## Ag3Al4 (space group R-3m), (01-12) surface
ML-r2SCAN results
meta-GGA (r2SCAN) adsorption energy for *C: 3.07 eV